Surrogate-model predictions

Formula	Space group	System	Functional	Remark	Result
HfO2	Pca21	Mn on Hf's site next to Si on Hf's site	estimated HSE06	shallow levels aren't counted	trap level Et − Ev (3-/4-) 5.47 eV
tetragonal strontium titanate	-	Hf-W pair (Hf(Ti)–W(Sr))	ML-HSE06	shallow levels aren't counted	trap level Et − Ev (3+/2+) 2.19 eV
cuprite cuprous oxide	-	Cd-Y pair (Cd(Cu)–Y(Cu))	ML-predicted HSE06	shallow levels aren't counted	trap level Et − Ev (2+/+) 0.78 eV
w-aluminum nitride	-	Mn-Mn pair (Mn(Al)–Mn(i))	ML-estimated HSE06	shallow levels aren't counted	acceptor ionization energy (0/-) 4.02 eV
4H-silicon carbide	-	Cl-Ni pair (Cl(C)–Ni(i))	estimated HSE06	shallow levels aren't counted	acceptor ionization energy (0/-) 2.78 eV
zinc-blende gallium arsenide	F-43m	Hf-S pair (Hf(Ga)–S(As))	ML-HSE06	shallow levels aren't counted	trap level Et − Ev (2+/0) 1.04 eV
tungstenite (tungsten disulfide)	P6_3/mmc	Br-C pair (Br(S)–C(i))	ML-predicted HSE06	shallow levels aren't counted	trap level Et − Ev (2+/+) 0.1 eV
zinc-blende GaP	F-43m	Zn on Ga's site next to Zn on Ga's site	estimated HSE06	shallow levels aren't counted	acceptor ionization energy (0/-) 0.06 eV
m-zirconia	-	Ba-Ca pair (Ba(Zr)–Ca(Zr))	estimated HSE06	shallow levels aren't counted	trap level Et − Ev (2-/4-) 2.27 eV
beta-Ga2O3	C2/m	Ba on Ga's site next to interstitial H	estimated HSE06	shallow levels aren't counted	trap level Et − Ev (2+/+) 0.69 eV
alpha-quartz SiO2	P3221	vacancy of O next to interstitial Cu	ML-predicted HSE06	shallow levels aren't counted	trap level Et − Ev (3+/+) 1.3 eV
ZrSiO4	I41/amd	Al on Si's site next to Ta on Zr's site	ML-HSE06	shallow levels aren't counted	acceptor ionization energy (0/-) 5.45 eV
alpha-alumina	-	Sb-vacancy pair (Sb(Al)–V(Al))	surrogate HSE06	shallow levels aren't counted	trap level Et − Ev (2+/+) 0.77 eV
diamond-cubic germanium	Fd-3m	vacancy-Cu pair (V(Ge)–Cu(i))	ML-estimated HSE06	shallow levels aren't counted	trap level Et − Ev (-/2-) 0.39 eV
wurtzite GaN	P63mc	Li on Ga's site next to a vacancy of Ga	estimated HSE06	shallow levels aren't counted	trap level Et − Ev (2-/3-) 2.37 eV
2H-tungsten diselenide	P6_3/mmc	P-Zr pair (P(Se)–Zr(W))	ML-estimated HSE06	shallow levels aren't counted	trap level Et − Ev (-/2-) 0.67 eV
quartz-type germanium dioxide	-	C-Cd pair (C(O)–Cd(Ge))	surrogate HSE06	shallow levels aren't counted	trap level Et − Ev (+/0) 2.96 eV
wurtzite zinc oxide	-	Sn-Cu pair (Sn(Zn)–Cu(i))	surrogate HSE06	shallow levels aren't counted	trap level Et − Ev (4+/3+) 0.11 eV
beta-silicon nitride	-	Sn-H pair (Sn(Si)–H(i))	ML-estimated HSE06	shallow levels aren't counted	trap level Et − Ev (-/3-) 5.14 eV
hexagonal lanthanum oxide	P-3m1	Ca-N pair (Ca(La)–N(i))	ML-HSE06	shallow levels aren't counted	trap level Et − Ev (3+/2+) 0.76 eV
HfSiO4	I41/amd	Cd on Si's site next to Fe on Si's site	ML-HSE06	shallow levels aren't counted	trap level Et − Ev (-/2-) 2.03 eV
CaF2 (calcium fluoride)	Fm-3m	Al-Y pair (Al(Ca)–Y(Ca))	ML-HSE06	shallow levels aren't counted	trap level Et − Ev (0/2-) 9.17 eV
sphalerite zinc selenide	-	Sc-Y pair (Sc(Zn)–Y(Zn))	ML-HSE06	shallow levels aren't counted	trap level Et − Ev (2+/+) 2.34 eV
silicon-I	-	K-H pair (K(Si)–H(i))	ML-predicted HSE06	shallow levels aren't counted	trap level Et − Ev (-/2-) 1.12 eV
diamond (carbon)	-	Si-Sn pair (Si(C)–Sn(C))	ML-estimated HSE06	shallow levels aren't counted	trap level Et − Ev (2+/+) 0.2 eV
cubic boron arsenide	-	vacancy-Cu pair (V(As)–Cu(i))	ML-HSE06	shallow levels aren't counted	trap level Et − Ev (+/0) 0.46 eV
HfZrO4 (HZO)	Pc	vacancy-vacancy pair (V(Hf)–V(Zr)), ordered alloy	surrogate HSE06	shallow levels aren't counted	acceptor ionization energy (0/-) 1.46 eV
bixbyite In2O3	Ia-3	Cu on In's site next to interstitial O	ML-estimated HSE06	shallow levels aren't counted	acceptor ionization energy (0/-) 1.81 eV